Estimates, from a fitted model

For each compound: ML-estimated energy gap [electron-volts]; ML-estimated Debye temperature [K]; ML-estimated melting temperature [K]
Rb2SeI6: 1.27 109 686
Rb2BaTa2Se11: 1.60 151 1041
Ba2NbGaO6: 3.68 460 2057
Cs3Na6Sc4As3S18: 2.48 250 1081
SrMnPF: 1.30 333 1511
Na2In2SnO6: 3.41 406 1578
Zn0.1Fe0.9CuW3O8: 1.02 390 1568
Mg2Ge0.02Sn0.98Se4: 1.76 242 1246
AgIn0.05Ga0.95Te2: 1.27 180 996
PrZnAgTe3: 1.01 181 1249
ZnGa2Se3.4O0.6 (#121): 2.43 264 1344
BH4SiN: 5.54 341 509
VCrWO7: 2.41 376 1512
LiCd12Ag3Ge4S22: 2.35 235 1203
Na2S4SiCd0.95Mn0.05: 3.17 258 1143
CdGeS2Se4Zn3: 2.38 244 1251